compound & space group & theory & electronic zero-frequency reflectivity R(0) \\
\hline
CuCoS2 & R-3m & ML-r2SCAN & 0.301 \\
K3SbO3S & P2_1/m & ML-HSE06 & 0.0602 \\
Pb6TiSe8 & Fm-3m & ML-r2SCAN and r2SCAN+rVV10 & 0.348 \\
ordered In2Te0.5S2.5 & Pmmn & ML-HSE06 & 0.206 \\
Rb2PdAs2O7 & C2/c & ML-HSE06 & 0.0606 \\
Sn5Te3S2F30 & R-3 & ML-r2SCAN+U and HSE06 & 0.0501 \\
SmHo3S6 & P2_1/m & ML-r2SCAN & 0.186 \\
Ca2MgTeC3 & P-6m2 & ML-r2SCAN & 0.184 \\
Ti3Si7Ge14O48 & Cc & ML-r2SCAN & 0.084 \\
NiHfCr2O6 & R3 & ML-r2SCAN+U and HSE06 & 0.139 \\
Ba6NiRu2O12 & C2/m & ML-HSE06 & 0.146 \\
YSn2F6 & P-1 & ML-r2SCAN+U+rVV10 and HSE06 & 0.085 \\
GePdO4 & C2/m & ML-r2SCAN+U+rVV10 and HSE06 & 0.159 \\
ZrRe4SbO17 & P1 & ML-HSE06 & 0.103 \\
SrScF5 & I4/m & ML-HSE06 & 0.0389 \\
RbSb3F10 & P63 & ML-r2SCAN & 0.0526 \\
HgS4O10 & P-1 & ML-r2SCAN+U and HSE06 & 0.0633 \\
Ra4Si3O10 & P21/m & ML-r2SCAN & 0.072 \\
Ba2ZnO3 & C2/c & ML-r2SCAN & 0.115 \\
BaSrZrTi2O8 & C2 & ML-r2SCAN & 0.156 \\
Tl2In4SiO9 & P2_1/m & ML-r2SCAN & 0.128 \\
AgMgPS4 & I4/mcm & ML-HSE06 & 0.134 \\
ordered Cs0.5Rb0.5AsF6 & R-3 & ML-r2SCAN & 0.0273 \\
MgGaTe2As3O3 & P-1 & ML-r2SCAN+U and HSE06 & 0.218 \\
ZrWTeO5F2 & P21/c & ML-r2SCAN & 0.118 \\
BaAuSeF & Cmme & ML-r2SCAN & 0.159 \\
SnGeB2NO8 & R-3 & ML-HSE06 & 0.087 \\
NaBaRhH6 & F-43m & ML-HSE06 & 0.089 \\
AlCaO(BO3) & Pnma & ML-HSE06 & 0.0632 \\
AlSiO2N & Pca21 & ML-HSE06 & 0.0674 \\
Al2FeCl6F3 & P1 & ML-HSE06 & 0.0597 \\
Hg3AsSe4I & P6_3mc & ML-HSE06 & 0.227 \\